Values estimated by a neural network for real and hypothetical materials:

| Crystal | Space group | Case | Functional | Remark | Result |
|---|---|---|---|---|---|
| Ag₅Zn₄Ge | P4/mmm, No. 123 | - | ML-r2SCAN meta-GGA | - | estimated band gap 0.00 eV |
| ErGa3 on α-Ga2O3(0001) | - | - | ML-r²SCAN with HSE06 band edges | this method failed a lab check; 4f levels left out | Schottky barrier to the conduction band 0.16 eV |
| Cu₂NiTiO₄ | P2/c, No. 13 | 300 K | ML-r²SCAN+U | - | lattice thermal conductivity κ_pure of isotopically pure material 13.0 W/m·K |
| Ta(110) on SrO-terminated cubic perovskite-type SrTiO₃(001) | - | - | ML-r²SCAN+rVV10 with HSE06 band edges | - | Schottky barrier to the conduction band -0.10 eV |
| rhombohedral YOF(0001) deposited on cubic Si(110), coincidence cell 4 | - | - | ML-r²SCAN+rVV10 with HSE06 band edges | - | valence band lineup (film measured from the substrate) -3.55 eV |
| Zr7Zn2Fe6B3C2 | P-1 | (2-10) surface | ML-r2SCAN meta-GGA | - | γ_surf 2.25 J m-2 |
| K3Ba2UPd6 | P-1 | - | ML-r²SCAN+rVV10 | - | estimated band gap 0.00 eV |
| C₁₆H₁₈ | C2/c, No. 15 | (100) surface plane, from the bulk band edges | ML-r2SCAN meta-GGA | - | ionisation energy 4.85 eV |